| Crystal | Theory | Interface energy E_int [J/m^2] |
|---|---|---|
| VIr in contact with GaN(000-1) | ML-r2SCAN meta-GGA | 1.06 |
| Ni3Ge in contact with Ge(001) | ML-r2SCAN meta-GGA | 0.95 |